# Properties predicted by machine learning for materials that may not exist

Q: What does ML-DFT-r2SCAN give for a neutral oxygen vacancy in Nd₄Si₄O₅N₆ (P2₁3) (O-rich growth conditions)?
A: The E_f is 5.88 eV.

Task: estimate the ML-DFT-r2SCAN result for a neutral rhenium vacancy in Re₂O₄Cl₅ (P-1) (Re-rich growth conditions).
Answer: E_f 6.45 eV

Q: What does ML-r²SCAN+rVV10 give for a neutral tellurium vacancy in Al₅AuTe₈ (P-42m) (Te-rich growth conditions)?
A: The E_f is 1.59 eV.

Q: What does ML-DFT-r2SCAN give for a neutral oxygen vacancy in NiSrO₃ (P6₃/mmc) (O-rich growth conditions)?
A: The E_f is 1.37 eV.

Q: What does ML-DFT-r2SCAN give for a neutral oxygen vacancy in La₂CaO₄ (P2₁) (O-rich growth conditions)?
A: The E_f is 6.52 eV.

Task: estimate the ML-DFT-r2SCAN result for a neutral nickel vacancy in Ni₅SrAs₃ (Cmcm) (Ni-rich growth conditions).
Answer: E_f 0.46 eV

Task: estimate the ML-DFT-r2SCAN result for a neutral boron vacancy in NB (Cmcm) (B-rich growth conditions).
Answer: E_f 8.09 eV

Q: What does ML-r²SCAN+rVV10 give for a neutral tellurium vacancy in YSr₂RbTe₄ (Cmmm) (Te-rich growth conditions)?
A: The E_f is 4.54 eV.

Task: estimate the ML-DFT-r2SCAN result for a neutral sodium vacancy in Na₂SiO₃ (P2₁2₁2₁) (Na-rich growth conditions).
Answer: E_f 4.60 eV

Q: What does ML-DFT-r2SCAN give for a neutral iron vacancy in Ni₂FeTi (P4/mmm) (Fe-rich growth conditions)?
A: The E_f is 1.79 eV.

Q: What does ML-DFT-r2SCAN give for a neutral O vacancy in Bi6O8Mo (R-3) (O-rich)?
A: The E_f is 2.98 eV.

Task: estimate the ML-DFT-r2SCAN result for a neutral uranium vacancy in CdAg₂U₂ (P4/mbm) (U-rich growth conditions).
Answer: E_f 1.58 eV

Q: What does ML-DFT-r2SCAN give for a neutral Ga vacancy in Ga2In (Pnma) (Ga-rich)?
A: The E_f is 0.03 eV.

Task: estimate the ML-DFT-r2SCAN result for a neutral nitrogen vacancy in Pb₂GaHf₄NaN₂ (P6₃/mmc) (N-rich growth conditions).
Answer: E_f 4.34 eV

Q: What does ML-r²SCAN+rVV10 give for a neutral selenium vacancy in CeBa₃B₃Se (Immm) (Se-rich growth conditions)?
A: The E_f is 4.92 eV.

Q: What does ML-DFT-r2SCAN give for a neutral tungsten vacancy in TbGeB₁₂W₃ (R3m) (W-rich growth conditions)?
A: The E_f is 3.35 eV.

Q: What does ML-DFT-r2SCAN give for a neutral oxygen vacancy in VSrTlO₄ (P2₁2₁2₁) (O-rich growth conditions)?
A: The E_f is 5.09 eV.

Q: What does ML-DFT-r2SCAN give for a neutral cadmium vacancy in SnCdP₂ (I-42d) (Cd-rich growth conditions)?
A: The E_f is 3.00 eV.

Q: What does ML-DFT-r2SCAN give for a neutral antimony vacancy in Rh₄SrSb₁₂ (Im-3) (Sb-rich growth conditions)?
A: The E_f is 1.73 eV.

Q: What does ML-DFT-r2SCAN give for a neutral gadolinium vacancy in Ta₄YGd₃N₄O₁₀ (I4₁22) (Gd-rich growth conditions)?
A: The E_f is 10.55 eV.

Task: estimate the ML-DFT-r2SCAN result for a neutral O vacancy in AgTi2(PO4)3 (R-3c) (O-rich).
Answer: E_f 4.36 eV

Q: What does ML-DFT-r2SCAN give for a neutral copper vacancy in SnCu₂TeSe₂ (Imm2) (Cu-rich growth conditions)?
A: The E_f is 0.24 eV.

Q: What does ML-DFT-r2SCAN give for a neutral O vacancy in Ni7GeO12 (P1) (O-rich)?
A: The E_f is 1.98 eV.

Task: estimate the ML-DFT-r2SCAN result for a neutral O vacancy in AgPtAuO4 (Imma) (O-rich).
Answer: E_f 1.59 eV

Q: What does ML-DFT-HSE06 give for a neutral S vacancy in Ba2GaSbS2 (Pnma) (S-rich)?
A: The E_f is 3.63 eV.

Task: estimate the ML-DFT-r2SCAN result for a neutral indium vacancy in In₂Ag₂La (I4/mmm) (In-rich growth conditions).
Answer: E_f 1.48 eV

Task: estimate the ML-DFT-r2SCAN result for a neutral selenium vacancy in Gd₂O₂Se (P-3m1) (Se-rich growth conditions).
Answer: E_f 4.86 eV

Task: estimate the ML-r²SCAN+rVV10 result for a neutral tellurium vacancy in PaRbK₂Te₄ (P-1) (Te-rich growth conditions).
Answer: E_f 2.71 eV

Task: estimate the ML-DFT-r2SCAN result for a neutral Mg vacancy in ErMgSc (P-62m) (Mg-rich).
Answer: E_f 1.53 eV

Task: estimate the ML-DFT-r2SCAN result for a neutral carbon vacancy in Sn₈Nb₃Zr₂₁C₈ (Pm-3m) (C-rich growth conditions).
Answer: E_f 1.83 eV

Q: What does ML-DFT-r2SCAN give for a neutral strontium vacancy in SrGa₂SiS₄ (I-42m) (Sr-rich growth conditions)?
A: The E_f is 4.70 eV.

Q: What does ML-DFT-r2SCAN give for a neutral rubidium vacancy in Rb₆PrSbAu₄Se₆S₂ (Amm2) (Rb-rich growth conditions)?
A: The E_f is 3.48 eV.